Rough figures, taken from calculations and perturbed at random

wurtzite GaN, 1NN complex of an extra F atom between lattice sites with Li occupying one Ga site; approximate HSE06 (remark: Li_Ga–F_i(0) can rearrange into a lower defect; Li_Ga–F_i can rearrange into a lower defect; F_i can rearrange into a lower defect); binding energy (positive if they attract) (between neutral defects) 2.61 eV
monoclinic ZrO2, H interstitial paired with the Zr monovacancy at nearest-neighbour distance; approximate HSE06 (remark: the host may rearrange around v_Zr–H_i(0); the host may rearrange around v_Zr(0); v_Zr can rearrange into a lower defect); neutral complex dissociation energy 4.7 eV
monoclinic HfO2, N substituting for O beside La in place of one Hf atom; approximate HSE06 (remark: La_Hf–N_O(+2) has rearranged away from the named sites; the host may rearrange around La_Hf–N_O(+2); the host may rearrange around N_O(+3)); defect-pair binding energy for La_Hf(-1) + N_O(+3) → La_Hf–N_O(+2) 0.55 eV
quartz-type GeO2, yttrium atom occupying a germanium site paired with an extra, interstitial hydrogen atom; approximate HSE06 (remark: Y_Ge can rearrange into a lower defect; the host may rearrange around H_i(-1)); binding energy (positive if they attract) (Fermi level at the conduction band's bottom) -0.21 eV
4H-SiC, substitutional As on the Si site next to a single F atom replacing C; approximate HSE06; pair binding energy for a Fermi level at the conduction band's bottom 2.36 eV
HfZrO4 (space group Pc), La_Zr substitution next to a Mg_Hf substitution, an ordered alloy; approximate HSE06 (remark: the host may rearrange around La_Zr–Mg_Hf(0); the host may rearrange around Mg_Hf(+1); a lower state of Mg_Hf(+1) may be missing); binding energy (positive if they attract) (La_Zr(-1) + Mg_Hf(+1) → La_Zr–Mg_Hf(0)) 1.23 eV
Si-I, nearest-neighbour pair of substitutional P on the Si site and Ge occupying one Si site; approximate HSE06; defect-pair binding energy for Ge_Si(0) + P_Si(+1) → Ge_Si–P_Si(+1) 0.29 eV
hafnon, HfSiO4, La_Hf-N_O pair; approximate HSE06 (remark: La_Hf–N_O(+1) has rearranged away from the named sites; the host may rearrange around La_Hf–N_O(+1)); stabilization energy of the pair in La_Hf(-1) + N_O(+2) → La_Hf–N_O(+1) 0.91 eV
alpha-Al2O3, nearest-neighbor pair of interstitial H and C at an Al site; approximate HSE06; defect-pair binding energy for C_Al(-1) + H_i(+1) → C_Al–H_i(0) 3.71 eV